Surrogate-model predictions

When the Se_O-Li_i complex in monoclinic HfO2 is calculated with ML-HSE06, the energy released by the reaction Se_O(0) + Li_i(-1) → Se_O–Li_i(-1) is 0.49 eV. We ran estimated HSE06 on the Sr_Y-W_Y complex in C-type Y2O3 and found that its binding energy evaluated at the conduction band's bottom is -0.35 eV. We ran ML-estimated HSE06 on the Ga_O-P_Ga complex in beta-Ga2O3 (C2/m) and found that its complex binding energy for total charge +3 is 0.2 eV. When the first-neighbour pair formed by one Re atom in place of a host Al atom and substitutional W on the Al site in α-Al2O3 is calculated with ML-estimated HSE06, the charge-neutral pair binding energy is 1.01 eV. When Fe on Ga's site next to interstitial Co in hexagonal GaN is calculated with ML-HSE06, the binding energy (attraction positive) for Fe_Ga(-1) + Co_i(+1) → Fe_Ga–Co_i(0) is 1.07 eV. When a complex of a substitutional S dopant and a vanadium interstitial in c-Si is calculated with surrogate HSE06 hybrid DFT, the binding energy (positive if they attract) (S_Si(+1) + vanadium_i(+1) → S_Si–vanadium_i(+2)) is 0.74 eV. When a complex of an interstitial Cr atom and Lu on the Mg sublattice at nearest-neighbour separation in B1 MgO is calculated with ML-predicted HSE06, the binding energy (positive if they attract) (Lu_Mg(0) + Cr_i(0) → Lu_Mg–Cr_i(0)) is 0.74 eV. We ran ML-HSE06 on Na on In's site next to interstitial K in zinc-blende InP and found that its binding energy in the neutral charge state is 1.8 eV. We ran ML-HSE06 on a Se_N substitution beside Be at a B site in h-BN and found that its stabilization energy of the pair in Be_B(-1) + Se_N(+1) → Be_B–Se_N(0) is 1.75 eV. We ran surrogate HSE06 on the Hf_Si-Zr_Si pair in β-Si3N4 (P63/m) and found that its binding energy of the complex formed via Hf_Si(-1) + Zr_Si(-1) → Hf_Si–Zr_Si(-2) is 0.43 eV. When the nearest-neighbour pair of the B-on-Zn substitution and a single Li interstitial in wurtzite ZnO is calculated with ML-HSE06, the energy gain upon B_Zn(+1) + Li_i(+1) → B_Zn–Li_i(+2) is -0.22 eV. We ran ML-predicted HSE06 on iodine replacing a nitrogen atom paired with tin on the aluminum site in wurtzite AlN and found that its complex binding energy, I_N(0) + Sn_Al(-1) → I_N–Sn_Al(-1) is 1.06 eV.